## ZrC–H-terminated diamond(111) interface
ML-r2SCAN with HSE06 band edges results
remark: this method failed a lab check
n-SBH: 4.3 eV

## non-crystalline Fe0.53W0.31P0.16
ML-r²SCAN results
remark: a learned potential made the glass
dens.: 11.7 g cm⁻³